Y2AgSn [P21/m] by ML-DFT (r2SCAN) => free-carrier plasma frequency 2.4 eV
Nb2PdAl3 [P63/mmc] by ML-DFT (r2SCAN) => free-carrier plasma frequency 3.1 eV
TaRuPt2 [P4/mmm] by ML-DFT (r2SCAN) => free-carrier plasma frequency 4.6 eV
Ti5VAg4 [Pm-3m] by ML-DFT (r2SCAN) => free-carrier plasma frequency 3.0 eV
La3Rh7P4 [C2/m] by ML-DFT (r2SCAN) => free-carrier plasma frequency 2.4 eV
CuBIrRu2Pt [C222] by ML-DFT (r2SCAN) => free-carrier plasma frequency 4.1 eV
RhSe [Pmmn] by ML-r2SCAN+rVV10 => free-carrier plasma frequency 3.7 eV
Sr2Cu3Ag3As5 [I4/mmm] by ML-DFT (r2SCAN) => free-carrier plasma frequency 3.5 eV
SrSc2PdAg [I4mm] by ML-DFT (r2SCAN) => free-carrier plasma frequency 3.0 eV
Sc2RuIrGa4 [Amm2] by ML-DFT (r2SCAN) => free-carrier plasma frequency 4.2 eV
CaTaW2 [P4/mmm] by ML-DFT (r2SCAN) => free-carrier plasma frequency 4.5 eV
NaCu2Sn [R-3m] by ML-DFT (r2SCAN) => free-carrier plasma frequency 6.0 eV
Ca2AlPt4Rh21 [P-3m1] by ML-DFT (r2SCAN) => free-carrier plasma frequency 4.1 eV
LaAuPb [P63/mmc] by ML-DFT (r2SCAN) => free-carrier plasma frequency 1.9 eV
Sr2Y4Sb3N2 [I4/mmm] by ML-r2SCAN+rVV10 => free-carrier plasma frequency 1.9 eV
In3Ni5SnTe2Rh10 [P4/mmm] by ML-DFT (r2SCAN) => free-carrier plasma frequency 2.7 eV
NbAl4Co2Ir2W3 [C2/m] by ML-DFT (r2SCAN) => free-carrier plasma frequency 3.0 eV
La3MnAu8 [R3m] by ML-DFT (r2SCAN) => free-carrier plasma frequency 3.1 eV
LaTi4GaIr4 [I4mm] by ML-DFT (r2SCAN) => free-carrier plasma frequency 2.7 eV
La3Sc6Ge5 [Immm] by ML-DFT (r2SCAN) => free-carrier plasma frequency 1.6 eV
Sc2Al3Ga2 [Cmmm] by ML-DFT (r2SCAN) => free-carrier plasma frequency 4.4 eV
Mo6MgIn [Pm-3] by ML-DFT (r2SCAN) => free-carrier plasma frequency 3.9 eV
Y18Mg15Al2Te [R-3] by ML-DFT (r2SCAN) => free-carrier plasma frequency 1.8 eV
ScMnFe2C [P4/mmm] by ML-DFT (r2SCAN) => free-carrier plasma frequency 2.7 eV